Surrogate-model predictions

zinc-blende CdTe, Y_Cd + V_Cd complex in the -1 charge state / ML-predicted HSE06 / kinetic barrier to long-range diffusion 1.31 eV